Estimates from a network trained on simulations for materials that may not exist (not calculations)

When the nickel(100)/LiAlSi(110) interface, fit 2 is calculated with ML-r2SCAN+rVV10 (remark: this method failed a lab check), the work per unit area to separate the interface into two free surfaces is 3.5 J m-2.
When the palladium silicide (0001)/InGaP2(001) [zincblende (100)] interface is calculated with ML-r2SCAN+rVV10 (remark: this method failed a lab check), the work per unit area to separate the interface into two free surfaces is 1.9 J m-2.
We ran ML-r2SCAN+rVV10 on I4/mmm Pt2Si(112) on P213 RuSi(100) (remark: this method failed a lab check) and found that its work per unit area to separate the interface into two free surfaces is 3.2 J m-2.
We ran ML-r2SCAN+rVV10 on the hexagonal carbon(0001)/silicon diselenide (010) interface (remark: this method failed a lab check) and found that its work per unit area to separate the interface into two free surfaces is 0.2 J m-2.